- KNa2Ni3Sb3 [I-4, no. 82]: ML-DFT (r2SCAN) shear modulus 20.4 GPa
- La2Rh3Al5 [R-3m, no. 166]: ML-DFT (r2SCAN) shear modulus 44.9 GPa
- Hf2NbHgB4 [Pmm2]: ML-DFT (r2SCAN) shear modulus 134 GPa
- Ni2RhNb [P4/mmm, no. 123]: ML-DFT (r2SCAN) shear modulus 111 GPa
- Mg4CuMn [I422]: ML-DFT (r2SCAN) shear modulus 27.5 GPa
- Sm35In3Ni7SnPd14 [P3m1, no. 156]: ML-DFT (r2SCAN) shear modulus 22.6 GPa
- NaZr6Ta3Nb6N12S6 [P-62m, no. 189]: ML-DFT (r2SCAN) shear modulus 50 GPa
- Mo2TeSeO2 [Pc, no. 7]: ML-r2SCAN+rVV10 shear modulus 33.2 GPa
- HfTa2Sn3 [F222, no. 22]: ML-DFT (r2SCAN) shear modulus 77 GPa
- Mg3Be6Cd4Te3Se10 [R3m, no. 160]: ML-DFT (r2SCAN) shear modulus 25.5 GPa
- Y3Hf4N8 [C2/m, no. 12]: ML-DFT (r2SCAN) shear modulus 144 GPa
- Mn3Co2Sn4 [C222, no. 21]: ML-DFT (r2SCAN) shear modulus 48.4 GPa